Machine-learning estimates, not calculations

{"formula": "germanium dioxide (GeO2)", "sg": "P42/mnm", "case": "diffusion of interstitial Cd, rutile, neutral charge state", "xc": "ML-predicted r²SCAN", "migration barrier [eV]": 0.4}